Predictions of a model fitted to DFT for possibly hypothetical materials (not simulated directly).

| Formula | Space group | Method | Remark | Result |
|---|---|---|---|---|
| trigonal Ca5In7Cu | P-3c1 | ML-r²SCAN | - | bulk modulus B0 43 GPa |
| amorphous SiO2/HfO2 interface with 10.9×10¹⁴ cations per cm² (50% Be, 50% V) added as an oxide layer | - | ML-r²SCAN | a learned potential made the glass; this method failed a lab check; the HfO2 is largely crystalline | gate threshold voltage shift -0.01 V |